compound  space group  theory  result
SrTh2MgN4  I41/amd  ML-r2SCAN  electronic dielectric constant 7.15
MgGa3CuP3O14  P-1  ML-r2SCAN  electronic dielectric constant 3.20
PbBi12O20 sillenite  -  ML-r2SCAN  electronic dielectric constant 5.84
K3LaO3  P-3m1  ML-r2SCAN  high-frequency dielectric constant ε∞ (r2SCAN) 3.14
AgBiAs2Se6  R-3  ML-r2SCAN  high-frequency dielectric constant ε∞ (r2SCAN) 10.8
strontium nickelate (SrNiO3)  P63cm  ML-r²SCAN+U and HSE06  electronic dielectric constant 5.01
Sr9YB18O34F7  P21  ML-r2SCAN  electronic dielectric constant 2.65
lithium cadmium aluminum telluride LiCdAlTe3  C222  ML-HSE06  electronic dielectric constant 6.06
holmium gallium oxide Ho3GaO6  R-3  ML-HSE06  electronic dielectric constant 3.66
TlNiF3  P63/mmc  ML-HSE06  electronic dielectric constant 3.16
strontium calcium sulfide SrCa2S3  P-3m1  ML-HSE06  electronic dielectric constant 4.40
nickel molybdenum oxide NiMo2O7  P21  ML-r2SCAN  electronic dielectric constant 3.64
CsCuZrSe3  Cmcm  ML-r2SCAN  electronic dielectric constant 8.7
YAsSeO5  Pmm2  ML-HSE06  electronic dielectric constant 3.29
strontium silver hafnium sulfide SrAg2HfS4  I222  ML-HSE06  electronic dielectric constant 5.86
CdGa2SnBi2Se5  I-42d  ML-r²SCAN and r²SCAN+rVV10  electronic dielectric constant 11.8
K2Na4Cr3H6F24  Pca21  ML-HSE06  electronic dielectric constant 1.95
bismuth cobalt iron oxide Bi2CoFeO6  R3  ML-HSE06  electronic dielectric constant 6.65
BaSrSiO4  P3  ML-HSE06  electronic dielectric constant 2.97
LiYZrON2  P212121  ML-r²SCANh  electronic dielectric constant 5.90
AgRuF5  P-1  ML-r²SCAN and HSE06  electronic dielectric constant 2.99
BaSrCe2TeS5  P21/m  ML-r²SCANh  electronic dielectric constant 7.23
Tl4Zn2Sb6WO16  R-3  ML-r2SCAN  high-frequency dielectric constant ε∞ (r2SCAN) 5.23
cobalt manganese oxide CoMn4O8  C2  ML-r²SCAN+U and HSE06  electronic dielectric constant 5.54